Machine-learning estimates, not calculations

We ran ML-estimated r2SCAN+rVV10 on cubic ZrMo₂(110) on top of cubic LaRh₂(110) and found that its work of interfacial separation is 5 J/m^2.
We ran ML-estimated r2SCAN+rVV10 on hexagonal Ru(101̄1) on top of hexagonal FeSn(202̄1) and found that its work of interfacial separation is 4 J/m^2.